These calculated values have been blurred a little, so none is exact.

Turning to the Dy2O3(110)/MgO(100) interface, the approximate r²SCAN+rVV10 ideal work of separation amounts to 1.49 J m⁻².
System: the Na(110)–Pd2Si(10−11) interface; functional: approximate r²SCAN+rVV10; ideal work of separation: about 1.94 J m⁻².
In the case of Fd-3m ZrW2(111) on Cmc21 Si2N2O(110) (remark: this method failed a lab check: work of separation), the ideal work of separation from approximate r²SCAN+rVV10 is about 3.39 J m⁻².
With the approximate r²SCAN+rVV10 functional, the ideal work of separation for Fd-3m C(110) on Fm-3m Rb2SnCl6(110) works out to 0.2 J m⁻².
For the Pd(111)–corundum-type In2O3(0001) interface (remark: this method failed a lab check: a work of adhesion's change between two substrates), we find the approximate r²SCAN+rVV10 ideal work of separation to be about 1.5 J m⁻².
The approximate r²SCAN+rVV10 ideal work of separation for the Li(110)/ScTe(10-11) interface is 1.0 J m⁻².
For the CdSnAs2(110)/ZrCoBi(110) interface, the approximate r²SCAN+rVV10 ideal work of separation is 2.56 J m⁻².
Evaluating the ideal work of separation for Pmn21 Ag3AsS4(010) on P63/mmc SrAgP(0001) with approximate r²SCAN+rVV10 gives 1.43 J m⁻².
Checked the approximate r²SCAN+rVV10 ideal work of separation for the RuSe2(100)/MoO3(100) interface and got about 0.46 J m⁻².
Applied to C2 Ni5Ge3(100) on Im-3m Cr(100), approximate r²SCAN+rVV10 gives the ideal work of separation as 3.7 J m⁻².
The approximate r²SCAN+rVV10 data give the ideal work of separation for the TaB2(0001)/TiO2(112) (I41/amd) interface (remark: this method failed a lab check: work of separation) as about 2.34 J m⁻².
Entry for I41/amd WB(001) on P63/mmc WS2(0001) (remark: this method failed a lab check: work of separation): approximate r²SCAN+rVV10 ideal work of separation = 0.08 J m⁻².
Modelling Cu3Au(111) on Al2O3(100) (β-gallia structure) (remark: this method failed a lab check: a work of adhesion's change between two substrates) with approximate r²SCAN+rVV10, one finds that the ideal work of separation is about 0.31 J m⁻².
[approximate r²SCAN+rVV10] The ideal work of separation for P42/mnm SnO2(100) on Cmc21 Rb2Se3(110) is 0.52 J m⁻².
This section concerns the TiSi2(010) (Cmcm)/MnGa(001) interface, whose ideal work of separation in approximate r²SCAN+rVV10 is about 3.53 J m⁻².
As for the In(110)/Bi12GeO20(100) interface (remark: this method failed a lab check: work of separation), the ideal work of separation with approximate r²SCAN+rVV10 comes out at 0.69 J m⁻².
Turning to Pnma PtSi(100) on I4/mmm TiGa3(101), the approximate r²SCAN+rVV10 ideal work of separation amounts to 2.81 J m⁻².
The approximate r²SCAN+rVV10 data give the ideal work of separation for the cubic C(110)/Ge4As2Te7(0001) interface as 1.62 J m⁻².
